Formula; Symmetry; Functional; Result
FrCs7Be4H16; Cm; ML-r²SCAN; optical permittivity ε_opt 2.78
trigonal CdGeTe2; P3m1, no. 156; ML-r²SCAN; clamped-ion permittivity ε∞ computed with the r2SCAN functional 14.6